Neural-network predictions for materials that may not exist:

- Zr(0001)/single-layer MoSSe (S side down) junction: ML-r2SCAN+rVV10 with HSE06 band edges (remark: this method failed a lab check) electron barrier height 0.74 eV
- VS2/single-layer PtTe2 junction: ML-r2SCAN+rVV10 with HSE06 band edges (remark: this method failed a lab check) electron barrier height 0.91 eV
- Zr(10-10)/single-layer InSe junction: ML-r2SCAN+rVV10 with HSE06 band edges (remark: this method failed a lab check) electron barrier height 1.00 eV
- monolayer HfSe2 on Hf(0001): ML-r2SCAN+rVV10 with HSE06 band edges (remark: this method failed a lab check) electron barrier height 0.22 eV
- monolayer WSi2N4 on NbN(100): ML-r2SCAN+rVV10 with HSE06 band edges (remark: this method failed a lab check) electron barrier height 0.07 eV
- Hf(0001)/single-layer PtS2 junction: ML-r2SCAN+rVV10 with HSE06 band edges (remark: this method failed a lab check) electron barrier height 1.85 eV
- Os(10-10)/single-layer phosphorene junction: ML-r2SCAN+rVV10 with HSE06 band edges (remark: this method failed a lab check) electron barrier height 0.59 eV
- Tl(10-10)/single-layer arsenene junction: ML-r2SCAN+rVV10 with HSE06 band edges (remark: this method failed a lab check) electron barrier height 0.52 eV
- HfTe2/single-layer PtSe2 junction: ML-r2SCAN+rVV10 with HSE06 band edges (remark: this method failed a lab check) electron barrier height 0.80 eV
- Cu(111)/single-layer ZrSe3 junction: ML-r2SCAN+rVV10 with HSE06 band edges (remark: this method failed a lab check) electron barrier height 0.25 eV
- Cu3Au(111)/single-layer MoS2 junction: ML-r2SCAN+rVV10 with HSE06 band edges (remark: this method failed a lab check) electron barrier height 0.50 eV
- TaN(100)/single-layer InSe junction: ML-r2SCAN+rVV10 with HSE06 band edges (remark: this method failed a lab check) electron barrier height 0.59 eV
- Pd(111)/single-layer SnS2 junction: ML-r2SCAN+rVV10 with HSE06 band edges (remark: this method failed a lab check) electron barrier height 0.38 eV
- NbS2/single-layer GaSe junction: ML-r2SCAN+rVV10 with HSE06 band edges (remark: this method failed a lab check) electron barrier height 2.46 eV
- graphite/single-layer MoSSe (S side down) junction: ML-r2SCAN+rVV10 with HSE06 band edges (remark: this method failed a lab check) electron barrier height 0.21 eV
- monolayer BiOBr on Cu(110): ML-r2SCAN+rVV10 with HSE06 band edges (remark: this method failed a lab check) electron barrier height -0.58 eV
- Zn(0001)/single-layer PtTe2 junction: ML-r2SCAN+rVV10 with HSE06 band edges (remark: this method failed a lab check) electron barrier height 0.60 eV
- Zr(0001)/single-layer PtSe2 junction: ML-r2SCAN+rVV10 with HSE06 band edges (remark: this method failed a lab check) electron barrier height 1.33 eV
- PtTe/single-layer ZrNCl junction: ML-r2SCAN+rVV10 with HSE06 band edges (remark: this method failed a lab check) electron barrier height 0.29 eV
- TaSe2/single-layer Bi2Se3 junction: ML-r2SCAN+rVV10 with HSE06 band edges (remark: this method failed a lab check) electron barrier height 0.09 eV
- Zn(0001)/single-layer α-In2Se3 (octahedral In down) junction: ML-r2SCAN+rVV10 with HSE06 band edges (remark: this method failed a lab check) electron barrier height -0.52 eV
- TaS2/single-layer Bi2Se3 junction: ML-r2SCAN+rVV10 with HSE06 band edges (remark: this method failed a lab check) electron barrier height 0.47 eV
- RuAl(110)/single-layer Sb2Te3 junction: ML-r2SCAN+rVV10 with HSE06 band edges (remark: this method failed a lab check) electron barrier height -0.14 eV
- Co(10-10)/single-layer α-In2Se3 (octahedral In down) junction: ML-r2SCAN+rVV10 with HSE06 band edges (remark: this method failed a lab check) electron barrier height -0.16 eV